# Estimates from a network trained on simulations for possibly hypothetical materials

KGaTe3Mo2Se3 (Cm), neutral V_Se, under selenium-rich conditions by ML-r2SCAN -> ΔEf 2.86 eV
Cu(NO3)2 (R-3), neutral V_Cu, under copper-rich conditions by ML-r²SCAN+U -> ΔEf 3.58 eV
ScAlTe3 (Pnma), neutral Te vacancy, Te-rich by ML-HSE06+D3 -> ΔEf 2.81 eV
Ti5Pt4Au (P4/mmm), neutral V_Au, under gold-rich conditions by ML-r2SCAN -> ΔEf 2.12 eV
ZrS3 (P21/m), neutral S vacancy, S-rich by ML-r²SCAN+rVV10 -> ΔEf 0.81 eV
HgCd4Te5 (I-4), neutral V_Te, under tellurium-rich conditions by ML-r2SCAN -> ΔEf 2.14 eV
MgBe4S5 (I-4), neutral V_S, under sulfur-rich conditions by ML-r2SCAN -> ΔEf 4.94 eV
BaCu2O3 (I41/amd), neutral Cu vacancy, Cu-rich by ML-r2SCAN -> ΔEf 1.68 eV
Y2InZn3 (Pmm2), neutral V_Zn, under zinc-rich conditions by ML-r2SCAN -> ΔEf 1.42 eV
CrSc2NiPt2 (Cmmm), neutral V_Cr, under chromium-rich conditions by ML-r2SCAN -> ΔEf 0.79 eV
Zr5Al3N (P6_3/mcm), neutral V_N, under nitrogen-rich conditions by ML-r2SCAN -> ΔEf 3.68 eV
NaBiP2Se6 (P21), neutral Se vacancy, Se-rich by ML-r2SCAN -> ΔEf 0.90 eV
NbAsRh2F18 (I-42d), neutral Nb vacancy, Nb-rich by ML-r²SCAN+rVV10 -> ΔEf 15.34 eV
Y3Ni3Zn (Cmcm), neutral V_Ni, under nickel-rich conditions by ML-r2SCAN -> ΔEf 1.11 eV
EuRhIn (Pnma), neutral V_Eu, under europium-rich conditions by ML-r2SCAN -> ΔEf 2.89 eV
GaSi (F-43m), neutral Si vacancy, Si-rich by ML-r2SCAN -> ΔEf 1.07 eV
Ra2N (R-3m), neutral V_Ra, under radium-rich conditions by ML-r²SCAN+rVV10 -> ΔEf 1.44 eV
Mn2VSn (Fm-3m), neutral Mn vacancy, Mn-rich by ML-r2SCAN -> ΔEf 0.68 eV
Zn2GaO2N (Cmc2_1), neutral V_Ga, under gallium-rich conditions by ML-r2SCAN -> ΔEf 7.14 eV
Cu2BeGeS4 (I-4), neutral Cu vacancy, Cu-rich by ML-r2SCAN -> ΔEf 0.69 eV
BaY2O4 (Pnma), neutral V_Y, under yttrium-rich conditions by ML-r2SCAN -> ΔEf 13.18 eV
Zr3Fe4SiSn2Pt (P3m1), neutral Sn vacancy, Sn-rich by ML-r2SCAN -> ΔEf 3.55 eV
Mg3Zn6TeS8 (P4/mnc), neutral Zn vacancy, Zn-rich by ML-r²SCAN+rVV10 -> ΔEf 3.16 eV
MoP (I4_1md), neutral V_P, under phosphorus-rich conditions by ML-r2SCAN -> ΔEf 3.17 eV
Na2ZrSe3 (C2/m), neutral V_Se, under selenium-rich conditions by ML-r²SCAN+rVV10 -> ΔEf 4.18 eV
cuprite Cu2O, neutral V_O, under oxygen-rich conditions by ML-r2SCAN -> ΔEf 2.47 eV
Tb2Pd2Sn (P4/mbm), neutral V_Sn, under tin-rich conditions by ML-r2SCAN -> ΔEf 2.47 eV
KIn3GaTa3O12 (P21/m), neutral O vacancy, O-rich by ML-PBEsol -> ΔEf 4.16 eV
Sr4TeO5 (C2/c), neutral O vacancy, O-rich by ML-r2SCAN -> ΔEf 3.84 eV
C26H38CuN4O8 (P1), neutral V_H, under hydrogen-rich conditions by ML-r²SCAN+rVV10 -> ΔEf 1.44 eV
GaSr2YNb2O10 (P-1), neutral O vacancy, O-rich by ML-r2SCAN -> ΔEf 5.23 eV
ZrSi (Pnma), neutral Si vacancy, Si-rich by ML-r2SCAN -> ΔEf 2.99 eV